This document contains no calculations or measurements, only machine-learned estimates of what each named method would give. Some random noise has been added.

For one Pd atom in an interstitial position at the Nb/Ge(111) interface (remark: an idealized interface), the bulk-to-interface segregation energy at the surrogate r²SCAN level of theory is about -2.5 eV.
We report the surrogate HSE06 binding energy (positive if they attract) (between neutral defects) for C on O's site next to Se on O's site in bixbyite In2O3 (Ia-3) as 0.8 eV.
Surrogate r²SCAN predicts the interfacial segregation energy for the Se_Si substitutional defect in the interfacial region of CaSi/Si(110) (remark: an idealized interface) to be -2.32 eV.
Surrogate HSE06 | a phosphorus substitutional on oxygen adjacent to titanium in an interstitial position in o-HfO2 (No. 29) | binding energy (neutral defects, > 0 is attractive) | 4.3 eV
Applied to the Pb(111)/NbB(010) interface after the addition of O at 1/3 monolayer coverage (remark: this method has passed no lab check, and failed one on pairs that react), surrogate r²SCAN+rVV10 gives the impurity-modified work of separation as 1.88 J/m2.
For the segregation energy (negative when the best interface site is more stable than a site inside the semiconductor) for interstitial Au at the plane of contact between Lu and Si(110) (remark: an idealized interface), the surrogate r²SCAN value is -3.9 eV.
What does surrogate r²SCAN give for the dopant segregation energy (positive if the dopant prefers the semiconductor interior to every interface site) of an interstitial Na atom at the interface between ScCo and SiGe(001) (remark: an idealized interface)? -1.5 eV.
The surrogate HSE06 prediction for the E_b (> 0 is attractive) for neutral defects of the Se–Sb complex (Se_Si–Sb_Si) in Si-I is about 0.6 eV.
For the relaxed adhesion energy (work per area to split the interface, minimized over which surface keeps the impurity) of the Al(001)/HfC(110) interface after the addition of F at 0.17 monolayer coverage (remark: not checked against measurements), surrogate r²SCAN yields 2.95 J/m2.
The short answer is that the surrogate HSE06 total binding energy for a vacant site bordered by two Zn and one Sn in substitutional positions in diamond-cubic germanium (remark: all defects neutral) is 2.6 eV.
We consider an overlayer of Cd(0001) on HfC(001) with 12.1 atoms of H per square nanometre at the buried interface (remark: not checked against measurements), for which the surrogate r²SCAN work of separation after relaxation is about 0.3 J/m2.
Here the binding energy (positive if bound) for neutral pair from neutral constituents for Pt on a lattice site complexed with a Pt interstitial in diamond-cubic germanium is given by surrogate HSE06 as 1.8 eV.
Within surrogate HSE06, the interstitial-to-cluster binding energy for an interstitial Sc atom held at a vacancy with four N on neighbouring lattice sites in Si (remark: all defects neutral) comes to 1.34 eV.
In the case of Se on O's site next to vanadium on Be's site in wurtzite BeO (P63mc), the association energy (neutral defects, positive = bound) from surrogate HSE06 is 0.78 eV.
The interfacial segregation energy (energy at the preferred interface site, taking the semiconductor interior as zero) that surrogate r²SCAN assigns to one Li atom in an interstitial position at the interface between NbGe2 (CrSi2 type) and Si(001) (remark: an idealized interface) is -0.1 eV.
